yttrium in silver at 600 K was studied in ML-DFT (r2SCAN), where its grain boundary segregation free energy equals -0.40 eV.
Within ML-DFT (r2SCAN), rhodium in copper at 700 K is found to have a grain boundary segregation free energy of -0.13 eV.
Within ML-DFT (r2SCAN), antimony in gold at 900 K is found to have a grain boundary segregation free energy of -0.33 eV.
Within ML-DFT (r2SCAN), Ti in Ta at 750 K is found to have a grain boundary segregation free energy of -0.40 eV.
Within ML-DFT (r2SCAN), cadmium in gold at 400 K is found to have a grain boundary segregation free energy of -0.25 eV.
thallium in copper at 450 K was studied in ML-DFT (r2SCAN), where its grain boundary segregation free energy equals -0.76 eV.
Within ML-DFT (r2SCAN), Y in Ag at 550 K is found to have a grain boundary segregation free energy of -0.42 eV.
Within ML-DFT (r2SCAN), sulfur in tungsten at 500 K is found to have a grain boundary segregation free energy of -2.94 eV.
Within ML-DFT (r2SCAN), Ge in Pd at 800 K is found to have a grain boundary segregation free energy of -0.58 eV.
tin in ruthenium at 700 K was studied in ML-DFT (r2SCAN), where its grain boundary segregation free energy equals -0.69 eV.
Within ML-DFT (r2SCAN), tellurium in aluminum at 700 K is found to have a grain boundary segregation free energy of -1.08 eV.
Within ML-DFT (r2SCAN), Ti in Cu at 750 K is found to have a grain boundary segregation free energy of -0.43 eV.
I in Al at 550 K was studied in ML-DFT (r2SCAN), where its grain boundary segregation free energy equals -1.79 eV.
Within ML-DFT (r2SCAN), selenium in aluminum at 750 K is found to have a grain boundary segregation free energy of -0.88 eV.
magnesium in platinum at 750 K was studied in ML-DFT (r2SCAN), where its grain boundary segregation free energy equals 0.05 eV.
Within ML-DFT (r2SCAN), palladium in tungsten at 550 K is found to have a grain boundary segregation free energy of -1.51 eV.